Surrogate-model predictions

We ran surrogate r2SCAN on Be migration by the interstitial mechanism in YF3 (Pnma) (orthorhombic, charge +2) and found that its migration barrier is 1.04 eV.
When Zr migration by the interstitial mechanism in ZnS (F-43m) (zinc-blende, charge +1) is calculated with estimated HSE06, the migration barrier is 1.55 eV.
When interstitial Fe diffusion in TiO₂ (P4₂/mnm) (rutile, +2 charge state) is calculated with ML-predicted r2SCAN, the migration barrier is 1.55 eV.
We ran ML-estimated r2SCAN on Sb migration by the interstitial mechanism in C (Fd-3m) (diamond-cubic, charge +3) and found that its migration barrier is 5.78 eV.
When vacancy-assisted diffusion of substitutional N on O sites in HfO₂ (Pca2₁) (polar orthorhombic, -1 charge state) is calculated with surrogate r2SCAN, the migration barrier is 2.82 eV.
When interstitial Ti diffusion in GaSb (F-43m) (zinc-blende, +2 charge state) is calculated with ML-r2SCAN, the migration barrier is 1.22 eV.
When interstitial Ni diffusion in InP (F-43m) (zinc-blende, +1 charge state) is calculated with estimated r2SCAN, the migration barrier is 0.46 eV.
We ran ML-HSE06 on Cr migration by the interstitial mechanism in Ga2O3 (C2/m) (β-phase, charge +1) and found that its migration barrier is 0.4 eV.
When N migration by the interstitial mechanism in SiC (P63mc) (4H, charge -3) is calculated with ML-HSE06, the migration barrier is 2.43 eV.
We ran ML-HSE06 on vacancy-assisted diffusion of substitutional Si on O sites in Al₂O₃ (R-3c) (corundum, neutral) and found that its migration barrier is 3.74 eV.
We ran ML-predicted r2SCAN on vacancy-assisted diffusion of substitutional Se on O sites in ZnO (P6₃mc) (wurtzite, neutral) and found that its migration barrier is 2.82 eV.
When vacancy-assisted diffusion of substitutional Se on O sites in La₂O₃ (P-3m1) (hexagonal, -2 charge state) is calculated with surrogate HSE06, the migration barrier is 3.07 eV.
We ran surrogate r2SCAN on vanadium migration by the interstitial mechanism in SnO (P4/nmm) (tetragonal, charge +3) and found that its migration barrier is 0.89 eV.
We ran ML-estimated r2SCAN on interstitial Pt diffusion in ZnTe (F-43m) (zinc-blende, neutral) and found that its migration barrier is 0.52 eV.
When interstitial Cr diffusion in AlN (P6₃mc) (wurtzite, +2 charge state) is calculated with ML-HSE06, the migration barrier is 2.39 eV.
When Cl migration by the vacancy mechanism in Y2O3 (Ia-3) (bixbyite, on O's site, paired with a vacancy of O, charge +1) is calculated with surrogate r2SCAN, the migration barrier is 2.76 eV.